Estimated by a model fitted to DFT

With surrogate r2SCAN+rVV10, we obtain for BaAg2(011) (Imma) on a CuSe2(010) (Pnnm) substrate a work of separation of 1.48 J/m².
Calculations on Pnma MoGe2(101) on P-6m2 ZrTe(10-11) with surrogate r2SCAN+rVV10 yield a work of separation of 2.59 J/m².
With surrogate r2SCAN+rVV10, we obtain for Os(0001)/BaF2(110) (remark: this method failed a lab check: a work of adhesion's change between two substrates) a work of separation of 0.48 J/m².
Calculations on PbTi3O7(100) (P21/m) on an Ar(100) (Fm-3m) substrate with surrogate r2SCAN+rVV10 yield a work of separation of 0.23 J/m².
With surrogate r2SCAN+rVV10, we obtain for ScB2(11-20) (P6/mmm) on a Ca(111) (Fm-3m) substrate a work of separation of 2.15 J/m².
With surrogate r2SCAN+rVV10, we obtain for V2AlC(0001) (P63/mmc) on a VB2(10-11) (P6/mmm) substrate a work of separation of 5.25 J/m².
Calculations on CuS(0001) (P63/mmc) on a SrIn2O4(100) (Pnma) substrate with surrogate r2SCAN+rVV10 (remark: this method failed a lab check: work of separation) yield a work of separation of 1.18 J/m².
Calculations on Li(110) (Im-3m) on a CaAg(010) (Cmcm) substrate with surrogate r2SCAN+rVV10 yield a work of separation of 0.95 J/m².